# Approximate values from a learned model for known or invented materials (not simulated directly)

glassy GaSiO<sub>x</sub>N<sub>y</sub> (Ga:Si = 52:48, O:N = 60:40) by ML-DFT (r2SCAN) (remark: a learned potential made the glass) -> per-atom formation energy -1.87 eV per atom
tetragonal Cu<sub>2</sub>MoSi<sub>3</sub> (P4/nmm) by ML-DFT (r2SCAN) -> bulk modulus B 177 GPa
rhombohedral ZnBe<sub>4</sub>Te<sub>5</sub> (R3m), temperature: 300 by ML-r2SCAN+rVV10 -> mean κ<sub>lat</sub> at 300 K with no phonon–isotope scattering (r2SCAN phonon BTE) 35 W m-1 K-1
rutile-structured MgF<sub>2</sub>(101) covered by Na(110) by ML-r2SCAN+rVV10 (remark: this method failed a lab check) -> interfacial work of separation 0.39 J m⁻²
tetragonal RbNaCdTe<sub>2</sub> (I-4m2), at T = 300 K by ML-r2SCAN+rVV10 -> κ<sub>L</sub> (isotopically pure) 0.79 W m-1 K-1
monoclinic CaAl<sub>3</sub>(PO<sub>2</sub>)F<sub>12</sub> (C2/m) by ML-r2SCAN+rVV10 -> bulk modulus B 73 GPa
monoclinic RbVO(SeO<sub>4</sub>)<sub>2</sub> (P2<sub>1</sub>/c) by ML-DFT (r2SCAN) -> m<sub>e</sub>* 6.2 m0
triclinic ordered Ga<sub>0.5</sub>Al<sub>1.5</sub>Te<sub>3</sub> (P-1), Ti-on-Al substitution by an ML model of the study of a defect (r2SCAN+rVV10, against HSE06's band edges, with one trapped carrier's self-interaction removed) (remark: further charges may be stable) -> defect formation enthalpy at mid-gap E<sub>F</sub> under the growth conditions most favourable to the defect 0.91 eV
hexagonal InAlO<sub>3</sub> (P6<sub>3</sub>/mmc), Sn-on-In substitution, in the growth environment that most promotes this defect by ML-r2SCAN with HSE06 band edges (remark: further charges may be stable) -> E<sub>form</sub> (E<sub>F</sub> at midgap) -0.81 eV
glassy S<sub>70</sub>Sb<sub>7</sub>Si<sub>14</sub>Te<sub>9</sub> by ML-hybrid DFT (HSE06) (remark: a learned potential made the glass) -> estimated bandgap energy with band tails omitted 2.39 eV
monoclinic CuSnTeO<sub>6</sub> (C2/c) by ML-r2SCAN and HSE06 -> total (electronic + ionic) dielectric constant 10.4
interface of β-Al<sub>0.75</sub>In<sub>0.5</sub>Ga<sub>0.75</sub>O<sub>3</sub> with β-(Al<sub>x</sub>Ga<sub>1−x</sub>)<sub>2</sub>O<sub>3</sub> (x = 0.125), (−201) orientation, at the in-plane lattice constant of β-Al<sub>0.5</sub>Ga<sub>1.5</sub>O<sub>3</sub> by an ML model of a dielectric-dependent hybrid+SOC (remark: this method failed a lab check) -> conduction band offset ΔE<sub>c</sub> (positive if lower in β-Al<sub>0.75</sub>In<sub>0.5</sub>Ga<sub>0.75</sub>O<sub>3</sub>) 0.04 eV
CsSiTe2 (I-42m) by ML-r2SCAN+D4 -> modulus of rigidity (G) 5.5 GPa
monoclinic Fr<sub>3</sub>SrMg<sub>3</sub>AlF<sub>14</sub> (C2/c) by ML-DFT (r2SCAN) (remark: without LO-TO splitting) -> top zone-centre optical mode 607 cm-1
BiOBr monolayer on a VS<sub>2</sub> electrode by ML-r2SCAN+rVV10 with HSE06 band edges (remark: this method failed a lab check) -> electron barrier height 0.79 eV
LiMgPdAl (P63mc), neutral Li vacancy, Li-rich by ML-DFT (r2SCAN) -> energy of formation 1.11 eV